Machine-learning estimates, not calculations

- tetragonal MoO<sub>2</sub> (100)/zinc-blende BeTe (110) junction: ML-predicted r2SCAN+rVV10 (remark: this method failed a lab check: work of separation) separation work 0.81 J/m2
- orthorhombic RuB<sub>2</sub> (001)/cubic Ge (100) junction: ML-predicted r2SCAN+rVV10 (remark: this method failed a lab check: work of separation) separation work 2.76 J/m2
- tetragonal TiGa<sub>3</sub> (101)/orthorhombic Fe<sub>3</sub>Al<sub>2</sub>Si<sub>4</sub> (001) junction: ML-predicted r2SCAN+rVV10 separation work 3.2 J/m2
- C15 MgCu<sub>2</sub> (110)/cubic BeS (110) junction: ML-predicted r2SCAN+rVV10 (remark: this method failed a lab check: work of separation) separation work 1.05 J/m2
- P6/mmm NbAu2(10-10) on P6/mmm TiB2(0001): ML-predicted r2SCAN+rVV10 separation work 6.12 J/m2
- Fm-3m Ni(111) on Pm-3n Mo3Si(110): ML-predicted r2SCAN+rVV10 separation work 4.25 J/m2
- cubic V<sub>3</sub>Sn (111)/tetragonal Sn (110) junction: ML-predicted r2SCAN+rVV10 separation work 2.78 J/m2
- cubic Sc<sub>3</sub>InN (110)/tetragonal CuInSe<sub>2</sub> (101) junction: ML-predicted r2SCAN+rVV10 (remark: this method failed a lab check: work of separation) separation work 2.24 J/m2